Estimates for ideal, clean interfaces

HoRh (111) [Pm-3m] grown on Li (111) [Im-3m] | ML-r2SCAN+rVV10 | work per unit area to separate the interface into two free surfaces: 2.2 J m-2
Fm-3m LaH2(111) on P4/mmm MnIr(112) | ML-r2SCAN+rVV10 | work per unit area to separate the interface into two free surfaces: 2.42 J m-2
V2AlC (10-10) [P6_3/mmc] grown on Sc2C (0001) [P-3m1] | ML-r2SCAN+rVV10 | work per unit area to separate the interface into two free surfaces: 2.18 J m-2
LaSn3 (100) [Pm-3m] grown on Ni2Ge (100) [Pnma] | ML-r2SCAN+rVV10 | work per unit area to separate the interface into two free surfaces: 2.16 J m-2
SrF2 (111) [Fm-3m] grown on InI (010) [Cmcm] | ML-r2SCAN+rVV10 | work per unit area to separate the interface into two free surfaces: 0.23 J m-2
Mo2C (010) [Pbcn] grown on Ti2GaN (0001) [P6_3/mmc] | ML-r2SCAN+rVV10 | work per unit area to separate the interface into two free surfaces: 5.07 J m-2
P-3m1 TiTe2(0001) on R-3m NaHoS2(10-11) | ML-r2SCAN+rVV10 (remark: this method failed a lab check: work of separation) | work per unit area to separate the interface into two free surfaces: 0.25 J m-2
Fm-3m ZrB12(111) on Pm-3m HoTl(111) | ML-r2SCAN+rVV10 | work per unit area to separate the interface into two free surfaces: 3.69 J m-2